Surrogate-model predictions

Q: What does estimated r2SCAN+rVV10 give for TiGa$_3$(001) deposited on CaWO$_4$(101) (remark: this method failed a lab check: work of separation)?
A: The work of separation is 0.78 J/m^2.

Q: What does estimated r2SCAN+rVV10 give for LaAlO$_3$(11$\bar{2}$0) with a Ce(111) overlayer (remark: this method failed a lab check: a work of adhesion's change between two substrates)?
A: The work of separation is 1.85 J/m^2.

Task: estimate the estimated r2SCAN+rVV10 result for WO$_3$(010) with a Fe(110) overlayer (remark: this method failed a lab check: a work of adhesion's change between two substrates).
Answer: work of separation 1.48 J/m^2

Q: What does estimated r2SCAN+rVV10 give for NiSi$_2$(110) deposited on AlP(110) (remark: this method failed a lab check: work of separation)?
A: The work of separation is 1.62 J/m^2.